Properties predicted by machine learning for known or invented materials (not calculations).

FeGa4 [Fdd2], (011) surface; ML-DFT (r2SCAN); WF 4.29 eV
(112) Ca5Si3 surface [P4/ncc]; ML-DFT (r2SCAN); WF 2.38 eV
(11-20) Sr24In6Mo2Pd surface [P3]; ML-DFT (r2SCAN); WF 2.48 eV
Y2AgSe [Cmcm], (021) surface; ML-DFT (r2SCAN); WF 3.10 eV
Fe4Pd5 [I4/mmm], (301) surface; ML-DFT (r2SCAN); WF 4.70 eV
(121) Nb3Fe21Ir8 surface [Immm]; ML-DFT (r2SCAN); WF 4.52 eV
(010) SrNiPdAl5 surface [Imm2]; ML-DFT (r2SCAN); WF 4.05 eV
(40-41) Nd6SbO12 surface [R-3]; ML-DFT (r2SCAN); WF 5.55 eV